Machine-learning estimates for possibly hypothetical materials

compound	symmetry	functional	atomization energy per atom [eV per atom]
CaLa2Cu2O7	I4/mmm, No. 139	ML-r2SCAN	5.56
K4AlHg2Bi3Te3Se7	P3m1	ML-r²SCAN+rVV10	2.93
TiTa15	P21/m, No. 11	ML-r2SCAN	7.71
CoPa4Se2S6	P63/mmc, No. 194	ML-r²SCAN+rVV10	6.03
Bi2Zr5O13	P-1	ML-r2SCAN	6.62
Nb5TeW2Se10	P-31m, No. 162	ML-r²SCAN+rVV10	5.30
HfRuC	P-62m, No. 189	ML-r2SCAN	7.29
MgCa2Zn3	P4/mmm, No. 123	ML-r2SCAN	1.89
TiHf6N4	P63/mmc, No. 194	ML-r2SCAN	7.09
LiScSiO4	Pnma, No. 62	ML-r2SCAN	6.30
Sr2Hf3ZnN6	Pca21, No. 29	ML-r2SCAN	5.86
NiScAlS4	P2/m, No. 10	ML-r²SCAN+rVV10	4.94
Sc2TiAlZn2Ni2	F-43m, No. 216	ML-r2SCAN	4.00
Ti12Ir3Si	Pm-3m, No. 221	ML-r2SCAN	5.73
ruthenium(IV) sulfide (RuS2)	Pnnm, No. 58	ML-r2SCAN	4.76
MgSnF6	R-3	ML-r²SCAN+rVV10	4.48